# Learned estimates of DFT results for real and hypothetical materials (not simulated directly)

Task: estimate the ML-HSE06 result for Ag3Ga7S12 in Pmc2_1.
Answer: electronic dielectric constant 5.43

Q: What does ML-HSE06 give for AuPd2F11 in Ibam?
A: The electronic dielectric constant is 3.13.

Q: What does ML-r²SCAN give for Al6Sr5O14 in Cmc2_1?
A: The electronic dielectric constant is 2.86.

Task: estimate the ML-HSE06 result for Au2CdF8 in P2_1/c.
Answer: electronic dielectric constant 2.61

Q: What does ML-HSE06 give for ScGa(PO4)2 in Pmc21?
A: The electronic dielectric constant is 2.71.

Task: estimate the ML-r2SCAN and r2SCAN+rVV10 result for SbGaS3 in P2_1/m.
Answer: electronic dielectric constant 7.57

Q: What does ML-r2SCAN+U and HSE06 give for CrY2AsF12 in P2_1/c?
A: The electronic dielectric constant is 2.27.

Q: What does ML-r²SCAN give for CdBaGeS4 in Fdd2?
A: The electronic dielectric constant is 4.80.

Task: estimate the ML-r²SCAN result for Bi3SbTe6 in R3m.
Answer: electronic dielectric constant 26.9

Task: estimate the ML-r²SCAN result for Na4Mg2Te5Se in R-3.
Answer: electronic dielectric constant 6.15

Q: What does ML-r²SCAN give for AgGeBO4 in I-4?
A: The electronic dielectric constant is 3.34.

Task: estimate the ML-r²SCAN result for Ag2Tl2GeTe4 in Fmm2.
Answer: r2SCAN-calculated ε_inf 13.5

Task: estimate the ML-r2SCAN+U and HSE06 result for ReMnAsO7 in P-3.
Answer: electronic dielectric constant 3.68

Q: What does ML-HSE06 give for Sc2MgSe4 in Fd-3m?
A: The electronic dielectric constant is 6.22.

Task: estimate the ML-HSE06 result for CoRb3Br5 in I4/mcm.
Answer: electronic dielectric constant 2.80

Task: estimate the ML-HSE06 result for Ge2Te2S in Fdd2.
Answer: electronic dielectric constant 6.91